Estimated by a model fitted to DFT

Q: What does ML-r²SCAN+rVV10 give for rhombohedral barium hexafluorostannate (10-10)/cubic beryllium selenide (100)?
A: The work of separation is 0.84 J/m².

Q: What does ML-r²SCAN+rVV10 give for R-3m Pt2Te3(0001) on I4/mcm Hf2Ge(112)?
A: The work of separation is 1.93 J/m².

Q: What does ML-r²SCAN+rVV10 give for R-3c GaF3(10-14) on P3121 GeO2(01-11)?
A: The work of separation is 1.4 J/m².

Task: estimate the ML-r²SCAN+rVV10 result for orthorhombic lanthanum ferrite (100)/tetragonal Si3Ge (110) [diamond structure (100)].
Answer: work of separation 1.69 J/m²

Q: What does ML-r²SCAN+rVV10 give for R-3m BaTiF6(11-20) on Pmn21 Cu2ZnSiS4(010)?
A: The work of separation is 0.28 J/m².

Task: estimate the ML-r²SCAN+rVV10 result for orthorhombic dicesium trisulfide (010)/tetragonal barium tungstate (001).
Answer: work of separation 0.3 J/m²

Q: What does ML-r²SCAN+rVV10 give for Pm-3m RuAl(111) on R3m MoS2(0001) (remark: this method failed a lab check: work of separation)?
A: The work of separation is 1.66 J/m².

Q: What does ML-r²SCAN+rVV10 give for I4/mmm In(001) on I-42d CdSnP2(110) (remark: this method failed a lab check: work of separation)?
A: The work of separation is 0.88 J/m².

Task: estimate the ML-r²SCAN+rVV10 result for hexagonal tantalum diboride (0001)/rhombohedral RbLaSe2 (0001) (remark: this method failed a lab check: work of separation).
Answer: work of separation 0.48 J/m²

Q: What does ML-r²SCAN+rVV10 give for cubic cesium auride (110)/trigonal magnesium iodide (0001)?
A: The work of separation is 0.25 J/m².

Task: estimate the ML-r²SCAN+rVV10 result for hexagonal niobium nitride (10-10)/orthorhombic bismuth indate (100) (remark: this method failed a lab check: work of separation).
Answer: work of separation 1.28 J/m²

Task: estimate the ML-r²SCAN+rVV10 result for trigonal magnesium iodide (0001)/antifluorite potassium telluride (111).
Answer: work of separation 0.15 J/m²

Q: What does ML-r²SCAN+rVV10 give for Al(111) on KCl(110) (rock salt structure) (remark: this method failed a lab check: a work of adhesion's change between two substrates)?
A: The work of separation is 0.37 J/m².

Q: What does ML-r²SCAN+rVV10 give for tetragonal Nb4O5 (100)/hexagonal Pd2Ge (10-10)?
A: The work of separation is 3.2 J/m².

Q: What does ML-r²SCAN+rVV10 give for orthorhombic Pd3S (001)/cubic lanthanum hafnate (110) (remark: this method failed a lab check: work of separation)?
A: The work of separation is 0.92 J/m².

Task: estimate the ML-r²SCAN+rVV10 result for pyrochlore gadolinium titanate (100)/B1 sodium iodide (100).
Answer: work of separation 0.48 J/m²

Q: What does ML-r²SCAN+rVV10 give for trigonal zirconium ditelluride (0001)/cubic cobalt aluminide (111)?
A: The work of separation is 2.39 J/m².

Task: estimate the ML-r²SCAN+rVV10 result for cubic lanthanum monotelluride (100)/H-phase Ti2AlN (10-10).
Answer: work of separation 0.99 J/m²

Task: estimate the ML-r²SCAN+rVV10 result for A15 tungsten (100)/scheelite zirconium germanate (001) (remark: this method failed a lab check: work of separation).
Answer: work of separation 2.42 J/m²

Q: What does ML-r²SCAN+rVV10 give for Fm-3m SrF2(111) on Immm Rb2PtS2(011)?
A: The work of separation is 0.3 J/m².

Task: estimate the ML-r²SCAN+rVV10 result for full-Heusler Co2FeAl (110)/layered hexagonal MgMoN2 (10-12) (remark: this method failed a lab check: work of separation).
Answer: work of separation 2.76 J/m²

Task: estimate the ML-r²SCAN+rVV10 result for orthorhombic Zr3AlN (021)/monoclinic bismuth vanadate (010) (remark: this method failed a lab check: work of separation).
Answer: work of separation 3.24 J/m²

Task: estimate the ML-r²SCAN+rVV10 result for tetragonal V8N (100)/cubic barium fluoride (110) (remark: this method failed a lab check: work of separation).
Answer: work of separation 1.15 J/m²

Task: estimate the ML-r²SCAN+rVV10 result for titanium disilicide (111) (Fddd)/rock-salt nickel oxide (100) (remark: this method failed a lab check: work of separation).
Answer: work of separation 1.15 J/m²